Output of a DFT surrogate for real and hypothetical materials (not calculations).

C<sub>4</sub>TaTiV<sub>2</sub> (#166) was studied in ML-r2SCAN, where its formation energy equals -0.68 eV per atom.
Within ML-r²SCAN+rVV10, Hf<sub>4</sub>S<sub>8</sub>Ti (#47) is found to have a formation energy of -1.78 eV per atom.
Within ML-r2SCAN, GaMoY (#57) is found to have a formation energy of -0.37 eV per atom.
Ag<sub>2</sub>BaO<sub>3</sub>SeSi (#1) was studied in ML-r2SCAN, where its formation energy equals -1.91 eV per atom.